Estimates, from a fitted model

Figure 3. Structure of FeErAs₂O₈, whose ML-estimated band gap is 2.53 electronvolts.

The ML-estimated band gap of Na₀.₅Cu₀.₅In₅S₈ is 1.96 electron volts (room temperature).

Regarding SnAl₂BaSe₆, its ML-estimated E_g is 2.1 eV.

# room-temperature ML-estimated formation energy for NdLiF₄ (No. 174)
value = '-4.0 eV/atom'